Estimates for ideal, clean interfaces

We ran ML-predicted r2SCAN+rVV10 on the tetragonal Ni3P (100)/tetragonal SrGa4 (103) interface and found that its work of separation per unit area is 2.41 J/m².

We ran ML-predicted r2SCAN+rVV10 on the orthorhombic K2SO4 (100)/orthorhombic ZnGeN2 (010) interface and found that its work of separation per unit area is 0.56 J/m².

When the cubic Ti2C (111)/trigonal SnS2 (0001) interface is calculated with ML-predicted r2SCAN+rVV10 (remark: this method failed a lab check: work of separation), the work of separation per unit area is 4.15 J/m².

We ran ML-predicted r2SCAN+rVV10 on the rhombohedral GeTe (11-20)/tetragonal CuBS2 (101) interface and found that its work of separation per unit area is 0.98 J/m².

When R-3m Pt3Te4(0001) on Fm-3m Al(111) is calculated with ML-predicted r2SCAN+rVV10, the work of separation per unit area is 0.78 J/m².

When F-43m ZnTe(110) on I4/mmm Ba2ZrO4(001) is calculated with ML-predicted r2SCAN+rVV10, the work of separation per unit area is 0.41 J/m².

When the cubic NaI (100)/tetragonal Ba2PbO4 (001) interface is calculated with ML-predicted r2SCAN+rVV10, the work of separation per unit area is 0.65 J/m².

When Sb(0001) on Ti2N(101) (anti-rutile structure) is calculated with ML-predicted r2SCAN+rVV10 (remark: this method has passed no lab check, and failed one on pairs that react), the interface separation energy is 1.97 J/m².

When Pm-3m FeRh(110) on Pnma TiB(001) is calculated with ML-predicted r2SCAN+rVV10, the work of separation per unit area is 4.45 J/m².

We ran ML-predicted r2SCAN+rVV10 on the tetragonal LaCuOSe (101)/rhombohedral Al2O3 (0001) interface and found that its work of separation per unit area is 1.43 J/m².

When the cubic Nb (100)/rhombohedral KBiS2 (11-20) interface is calculated with ML-predicted r2SCAN+rVV10 (remark: this method failed a lab check: work of separation), the work of separation per unit area is 2.38 J/m².

When the cubic LiH (100)/tetragonal BaMoO4 (101) interface is calculated with ML-predicted r2SCAN+rVV10, the work of separation per unit area is 0.48 J/m².

When the hexagonal InN (11-20)/tetragonal BaZrN2 (001) interface is calculated with ML-predicted r2SCAN+rVV10, the work of separation per unit area is 1.91 J/m².

When Pm-3m TiIr3(100) on Cmcm YGe(111) is calculated with ML-predicted r2SCAN+rVV10, the work of separation per unit area is 3.78 J/m².

When the rhombohedral RbTmO2 (10-14)/cubic CsAu (110) interface is calculated with ML-predicted r2SCAN+rVV10, the work of separation per unit area is 0.43 J/m².

We ran ML-predicted r2SCAN+rVV10 on the cubic Au (110)/trigonal CuScS2 (11-20) interface (remark: this method failed a lab check: work of separation) and found that its work of separation per unit area is 1.23 J/m².

We ran ML-predicted r2SCAN+rVV10 on P6/mmm LaCu2(0001) on Pa-3 PdAs2(111) and found that its work of separation per unit area is 3.13 J/m².

When the trigonal ZrTe2 (0001)/tetragonal K2PdCl4 (100) interface is calculated with ML-predicted r2SCAN+rVV10 (remark: this method failed a lab check: work of separation), the work of separation per unit area is 0.19 J/m².

We ran ML-predicted r2SCAN+rVV10 on the hexagonal Pd2Ge (11-21)/hexagonal Zr2InN (0001) interface and found that its work of separation per unit area is 3.95 J/m².

We ran ML-predicted r2SCAN+rVV10 on the orthorhombic CaSnO3 (010)/rhombohedral CuAlO2 (01-12) interface and found that its work of separation per unit area is 1.71 J/m².

When the hexagonal Ti5Si3 (10-10)/rhombohedral MgTiO3 (10-14) interface is calculated with ML-predicted r2SCAN+rVV10 (remark: this method failed a lab check: work of separation), the work of separation per unit area is 2.73 J/m².

We ran ML-predicted r2SCAN+rVV10 on an Au (001)/S-terminated Ti2SC (0001) stack (remark: this method has passed no lab check, and failed one on pairs that react) and found that its interface separation energy is 1.33 J/m².

When the cubic CoSi2 (110)/monoclinic Ta6S (10-1) interface is calculated with ML-predicted r2SCAN+rVV10, the work of separation per unit area is 4.07 J/m².

When the tetragonal Ir3Si (001)/cubic ThN (100) interface is calculated with ML-predicted r2SCAN+rVV10, the work of separation per unit area is 3.92 J/m².